Estimates for ideal, clean interfaces

Q: What does surrogate r2SCAN+rVV10 give for NdZn(100) on a Nb4N5(100) substrate?
A: The work of separation is 2.88 J/m².

Q: What does surrogate r2SCAN+rVV10 give for Pnnm NiSb2(010) on P63/mmc AuSn(0001)?
A: The work of separation is 1.56 J/m².